single-layer antimonene/IrO2(110)
functional: ML-r2SCAN+rVV10
unrelaxed work of separation: 2.43 J/m²